formula, symmetry, case, method, remark, result
"amorphous SiYOxNy (Si:Y = 76:24, O:N = 40:60)", -, -, ML-r2SCAN with HSE06's shift, a learned potential made the glass; this method failed a lab check, estimated Tauc band gap 4.52 eV
trigonal Li2MgS2, "P-3m1, No. 164", -, ML-r2SCAN+rVV10, -, me* 0.51 mₑ
In0.0625Al0.9375As/Cd0.25Mg0.75S0.9375Te0.0625 on InAs(001), -, -, ML-HSE06+SOC, this method failed a lab check, ΔEc (Cd0.25Mg0.75S0.9375Te0.0625 relative to In0.0625Al0.9375As) 0.04 eV
Ge (110) with an YC2 overlayer, -, -, ML-r²SCAN, -, interfacial energy γ -0.06 J/m^2
orthorhombic NaK2BS3, "Pmmn, No. 59", -, ML-r2SCAN+rVV10, -, estimated E_gap 2.83 eV
amorphous As10Te61Se29, -, -, ML-r2SCAN with HSE06's shift, a learned potential made the glass; this method failed a lab check, estimated Tauc band gap 0.65 eV
ML α-In2Se3 (octahedral In down) on a Pb (111) electrode, -, -, ML-r2SCAN+rVV10, -, work per unit area to rigidly separate the interface 0.52 J/m^2
Sr2CoPtF6, I41md, -, ML-r2SCAN+U, without LO-TO splitting, maximum zone-center phonon frequency (no LO-TO splitting) 511 cm^-1
monoclinic Li2Th(AsO4)2, "P2_1/c, No. 14", -, ML-HSE06, -, high-frequency relative permittivity 2.99
GdAlTe3, R3m, -, "ML-PBEsol, on the structure from r2SCAN+rVV10", -, high-frequency relative permittivity 9.3
KTaxNb1−xO3 (x = 0.25)/Ba0.5Sr0.5Zr0.25Ti0.75O3 heterojunction on SrTiO3(001), -, -, an ML model of a dielectric-dependent hybrid+SOC, this method failed a lab check, ΔEc (Ba0.5Sr0.5Zr0.25Ti0.75O3 relative to KTa0.25Nb0.75O3) 0.59 eV
Al3Zn2Ag3Sn4S12, P1, Al vacancy, ML-r2SCAN with HSE06 band edges, further charges may be stable, ε(1-/0) − Ev 0.48 eV